Values estimated by a neural network for possibly hypothetical materials (not calculations).

With ML-DFT-r2SCAN, we obtain for Na2Sc2NpS6 (C2/m) a m$_h$* of 11.7 mₑ.